Output of a DFT surrogate for possibly hypothetical materials (not simulated directly)

| crystal | theory | remark | conduction band offset (La0.9Hf0.1O1.13N0.28 minus MoSe2) [eV] |
|---|---|---|---|
| a-La0.9Hf0.1O1.13N0.28/1L MoSe2 insulator-semiconductor interface | ML-r²SCAN with hybrid band edges | a learned potential made the glass; this method failed a lab check | 2.58 |